Approximate values from a learned model for known or invented materials

Cd(0001)–ML GaTe interface by ML-r2SCAN+rVV10 with HSE06 band edges (remark: this method failed a lab check) -> electron barrier 0.36 eV
IrTe<sub>2</sub>–ML phosphorene interface by ML-r2SCAN+rVV10 with HSE06 band edges (remark: this method failed a lab check) -> electron barrier 1.07 eV
Nb<sub>2</sub>CS<sub>2</sub>–ML ZrNCl interface by ML-r2SCAN+rVV10 with HSE06 band edges (remark: this method failed a lab check) -> electron barrier 1.11 eV
Fe(110)–ML SnO interface by ML-r2SCAN+rVV10 with HSE06 band edges (remark: this method failed a lab check) -> electron barrier 1.66 eV
monolayer SnSe2 on Tl(10-10) by ML-r2SCAN+rVV10 with HSE06 band edges (remark: this method failed a lab check) -> electron barrier 0.05 eV
monolayer ZrSe2 on ZrSiTe by ML-r2SCAN+rVV10 with HSE06 band edges (remark: this method failed a lab check) -> electron barrier 0.28 eV
Mo(110)–ML GaSe interface by ML-r2SCAN+rVV10 with HSE06 band edges (remark: this method failed a lab check) -> electron barrier 0.95 eV
PdTe<sub>2</sub>–ML SnSe<sub>2</sub> interface by ML-r2SCAN+rVV10 with HSE06 band edges (remark: this method failed a lab check) -> electron barrier 0.17 eV
monolayer HfSe2 on Ta2Se by ML-r2SCAN+rVV10 with HSE06 band edges (remark: this method failed a lab check) -> electron barrier 0.18 eV
monolayer MoSSe (Se side down) on Cd(10-10) by ML-r2SCAN+rVV10 with HSE06 band edges (remark: this method failed a lab check) -> electron barrier 0.68 eV
AuIn<sub>2</sub>(111)–ML Bi<sub>2</sub>Se<sub>3</sub> interface by ML-r2SCAN+rVV10 with HSE06 band edges (remark: this method failed a lab check) -> electron barrier -0.85 eV
As(0001)–ML WS<sub>2</sub> interface by ML-r2SCAN+rVV10 with HSE06 band edges (remark: this method failed a lab check) -> electron barrier 0.55 eV
VN(100)–ML ZrS<sub>2</sub> interface by ML-r2SCAN+rVV10 with HSE06 band edges (remark: this method failed a lab check) -> electron barrier 0.31 eV
monolayer PdSe2 on TiTe2 by ML-r2SCAN+rVV10 with HSE06 band edges (remark: this method failed a lab check) -> electron barrier 1.28 eV
Ni(100)–ML PdS<sub>2</sub> interface by ML-r2SCAN+rVV10 with HSE06 band edges (remark: this method failed a lab check) -> electron barrier 0.80 eV
RhTe<sub>2</sub>–ML Bi<sub>2</sub>Se<sub>3</sub> interface by ML-r2SCAN+rVV10 with HSE06 band edges (remark: this method failed a lab check) -> electron barrier -0.38 eV
monolayer WSe2 on ZrN(100) by ML-r2SCAN+rVV10 with HSE06 band edges (remark: this method failed a lab check) -> electron barrier 0.31 eV
monolayer MoSe2 on TiTe2 by ML-r2SCAN+rVV10 with HSE06 band edges (remark: this method failed a lab check) -> electron barrier 1.15 eV
Ag(111)–ML HfS<sub>2</sub> interface by ML-r2SCAN+rVV10 with HSE06 band edges (remark: this method failed a lab check) -> electron barrier 0.24 eV
Tl(0001)–ML PdS<sub>2</sub> interface by ML-r2SCAN+rVV10 with HSE06 band edges (remark: this method failed a lab check) -> electron barrier 0.43 eV
Ca<sub>2</sub>N–ML α-In<sub>2</sub>Se<sub>3</sub> (tetrahedral In down) interface by ML-r2SCAN+rVV10 with HSE06 band edges (remark: this method failed a lab check) -> electron barrier 0.28 eV
Pt<sub>3</sub>Sn(111)–ML α-In<sub>2</sub>Se<sub>3</sub> (octahedral In down) interface by ML-r2SCAN+rVV10 with HSE06 band edges (remark: this method failed a lab check) -> electron barrier -0.31 eV
Re(0001)–ML SnO interface by ML-r2SCAN+rVV10 with HSE06 band edges (remark: this method failed a lab check) -> electron barrier 1.59 eV
NiSi<sub>2</sub>(111)–ML PdS<sub>2</sub> interface by ML-r2SCAN+rVV10 with HSE06 band edges (remark: this method failed a lab check) -> electron barrier 0.69 eV